These calculated values have been blurred a little, so none is exact

crystal & symmetry & case & theory & remark & result \\
\hline
wurtzite GaN & P63mc & Fe on Ga's site next to interstitial F & approximate HSE06 & Fe_Ga–F_i can rearrange into a lower defect & transition level above valence band (0/-1) 0.81 eV \\
zinc sulfide & F4̄3m & diffusion of interstitial Mg, zinc-blende, charge state +2 & approximate r2SCAN & - & migration barrier (in all three dimensions) 0.12 eV \\
diamond cubic Si & Fd-3m & Sn on Si's site next to interstitial Na & approximate HSE06 & - & binding energy (positive if they attract) (Fermi level at the valence band's top) 0.56 eV \\
cubic yttrium oxide & Ia3̄ & complex formed by a substitutional N impurity at the O site and a substitutional N impurity at the O site & approximate HSE06 & - & binding energy (positive if they attract) (N_O(+1) + N_O(+2) → N_O–N_O(+3)) 4.12 eV \\
β-silicon carbide & - & complex formed by a C vacancy defect and a substitutional N impurity at the C site & approximate HSE06 & - & transition level below conduction band (+3/+2) 1.01 eV \\
hafnium oxide & Pca2₁ & complex formed by an O interstitial and an interstitial H atom & approximate HSE06 & - & transition level above valence band (+2/+1) 0.32 eV \\
α-alumina & R3̄c & complex formed by a substitutional Zn impurity at the Al site and a substitutional Ge impurity at the Al site & approximate HSE06 & - & binding energy (positive if they attract) (between neutral defects) 5.49 eV \\
C-type scandium oxide & - & complex formed by a substitutional Al impurity at the Sc site and a substitutional Al impurity at the Sc site & approximate HSE06 & - & binding energy (positive if they attract) (Al_Sc(0) + Al_Sc(+1) → Al_Sc–Al_Sc(+1)) 0.14 eV \\
yttrium fluoride & Pnma & diffusion of interstitial Zr, orthorhombic, charge state +2, unpaired electrons: 2 & approximate r2SCAN & If the spin changes on the way, to 0 unpaired electrons, the barrier in r2SCAN could be as low as 1.15 eV, or lower if opposite spins part; If the spin changes on the way, to 0 unpaired electrons, the barrier in HSE06 could be as low as 1.09 eV, or lower if opposite spins part & migration barrier (along [0 1 0]) 1.4 eV \\
2H-molybdenum disulfide & P6₃/mmc & complex formed by a Mo vacancy defect and a substitutional Ti impurity at the Mo site & approximate HSE06 & Ti_Mo–v_Mo(-3) may not be converged & transition level above valence band (-2/-3) 1.53 eV \\
baddeleyite (zirconia) & - & complex formed by a substitutional Nb impurity at the Zr site and a substitutional Cl impurity at the O site & approximate HSE06 & - & transition level above valence band (+4/+2) 0.87 eV \\
HZO & Pc & complex formed by an O vacancy defect and a substitutional N impurity at the O site, ordered arrangement of the alloy atoms & approximate HSE06 & a level of N_O–v_O may be missing & binding energy (positive if they attract) (N_O(+1) + v_O(+2) → N_O–v_O(+3)) 0.88 eV \\
diamond-cubic Ge & Fd-3m & S on Ge's site next to interstitial H & approximate HSE06 & - & binding energy (positive if they attract) (Fermi level at mid-gap) 1.3 eV \\
carbon & Fd3̄m & complex formed by a substitutional Sn impurity and a substitutional Be impurity & approximate HSE06 & - & transition level below conduction band (+1/0) 4.89 eV \\
zircon-type hafnium silicate & - & complex formed by a substitutional Ti impurity at the Hf site and a Si-on-Hf antisite defect & approximate HSE06 & the host may rearrange around Si_Hf–Ti_Hf(+2) & transition level above valence band (+2/+1) 0.44 eV \\
ZB gallium arsenide & - & complex formed by a Ga-on-As antisite defect and a substitutional Cu impurity at the Ga site & approximate HSE06 & Cu_Ga–Ga_As(+2) can rearrange into a lower defect; Cu_Ga–Ga_As can rearrange into a lower defect & binding energy (positive if they attract) (Cu_Ga(0) + Ga_As(+1) + h⁺ → Cu_Ga–Ga_As(+2)) 2.25 eV \\
bixbyite In2O3 & Ia-3 & interstitial F next to interstitial H & approximate HSE06 & F_i can rearrange into a lower defect & binding energy (positive if they attract) (Fermi level at mid-gap) 0.76 eV \\
aluminum arsenide & F4̄3m & diffusion of interstitial Ge, zinc-blende, charge state 0 & approximate r2SCAN & - & migration barrier (in all three dimensions) 0.88 eV \\
wurtzite AlN & P63mc & Ge on Al's site next to Si on Al's site & approximate HSE06 & - & binding energy (positive if they attract) (Ge_Al(+1) + Si_Al(+1) → Ge_Al–Si_Al(+2)) -0.62 eV \\
BAs & F-43m & Pd migration by the interstitial mechanism, zinc-blende, charge 0 & approximate r2SCAN & - & migration barrier (in all three dimensions) 0.77 eV \\
hexagonal La2O3 & P-3m1 & C on La's site & approximate HSE06 & C_La(-3) can rearrange into a lower defect; C_La can rearrange into a lower defect; the host may rearrange around C_La(-4); the host may rearrange around C_La(-3) & transition level above valence band (-3/-4) 4.41 eV \\
α-tin monoxide & P4/nmm & complex formed by an O vacancy defect and a substitutional In impurity at the Sn site & approximate HSE06 & - & binding energy (positive if they attract) (Fermi level at mid-gap) 0.53 eV \\
tetragonal germanium dioxide & - & complex formed by an interstitial H atom and a substitutional Sb impurity at the Ge site & approximate HSE06 & at or just beyond a band edge in HSE06 & transition level above valence band (+2/0) 3.69 eV \\
β-Ga2O3 & C2/m & Li on Ga's site next to Li on Ga's site & approximate HSE06 & - & binding energy (positive if they attract) (Li_Ga(-1) + Li_Ga(0) → Li_Ga–Li_Ga(-1)) 1.43 eV \\